Calculated results with some random noise added

Al in place of one Hf atom beside an Al_Hf substitution in HfO2 (space group Pca21) was studied in approximate HSE06, where its binding energy (Fermi level at the conduction band's bottom) equals -0.02 eV.
Within approximate HSE06, the S_C-Si_C pair in 4H-SiC is found to have a transition level above valence band (+2/+1) of 2.51 eV.
Within approximate HSE06, Hf on the Al sublattice directly beside Ca on the Al sublattice in wurtzite AlN is found to have a binding energy (positive if they attract) (Ca_Al(0) + Hf_Al(+1) → Ca_Al–Hf_Al(+1)) of 0.66 eV.
Within approximate r2SCAN, the +1 state of interstitial Fe atoms in Al2O3 (space group C2/m) (θ-phase, unpaired electrons: 3) is found to have a diffusion barrier (along [0 1 0]) of 0.35 eV.
Within approximate HSE06, S at a N site beside substitutional Ca on the Ga sublattice in wurtzite GaN is found to have a binding energy (positive if they attract) (between neutral defects) of 3.17 eV.
Substitutional Hf on the Y site and an empty Y lattice site on neighbouring sites in cubic Y2O3 (space group Ia-3) was studied in approximate HSE06 (remark: the host may rearrange around Hf_Y–v_Y(+1)), where its ε(+1/-2) referenced to the valence band edge equals 0.93 eV.